ML-r²SCAN+rVV10 gives the (110) surface of Mo(PO4)N in P4/n an E_vac − E_VBM of 7.63 eV. ML-DFT-r2SCAN predicts that Pr5Si3N9(001) surface in No. 64 (remark: 4f levels left out) has an E_vac − E_VBM of 4.49 eV. ML-r²SCAN+U gives SnNiSbO6(110) surface in No. 102 an E_vac − E_VBM of 7.29 eV. ML-r²SCAN+rVV10 predicts that Cd2MgCaS4(010) surface in No. 7 has an E_vac − E_VBM of 6.16 eV. ML-DFT-r2SCAN gives the (0001) surface of Cs2Nb4Mo2S17 in P-3m1 an E_vac − E_VBM of 4.26 eV. ML-DFT-r2SCAN gives Be3ZnLi2B2O8(001) surface in No. 81 an E_vac − E_VBM of 5.97 eV. ML-DFT-r2SCAN gives Al7CoO12(01-12) surface in No. 148 an E_vac − E_VBM of 6.24 eV. ML-DFT-r2SCAN predicts that CrCd4Ag7Si4S16(111) surface in No. 1 has an E_vac − E_VBM of 5.22 eV.